Estimates, from a fitted model

# ML-estimated enthalpy of formation [eV/atom]
Sr(BrO3)2 -0.8
TlNaSe2 -0.66
HgAs2 0.02
cubic KNbN2 (Fd-3m) -0.9
RbGe2 -0.21
AlCo2Nd -0.34
orthorhombic InSI (Pnma) -0.67
cubic Cu1.71Zn0.29O (Pn-3m) -0.71
TiSiO4 -3.2
LiHCl2 (R-3m) -1.4
Mg3MoN4 -0.9
NdSeCl -2.4
AgAsF6 -2.0
Na4MnS3 -1.3
K2MoBr6 -1.3
I0.2Cl3Br3.51O0.22 -0.11
LaMg4 -0.12
Li4Nb6Mo2O23 -2.6
La3N11 -0.43
Nd4ZnCr2O10 -3.2
Rb3GdF6 (P21/c) -3.5
VGa3 -0.18
Mg2Rh -0.40
YBi2HPdO5 -1.7
CaMg(HfO3)2 -3.6
Y2CoBr8 -1.7
CsLi3 0.01
AuAs 0.03
In2Sb -0.05
CIO -0.39
Mg2O3 -2.5
Pr2C2O2 -2.2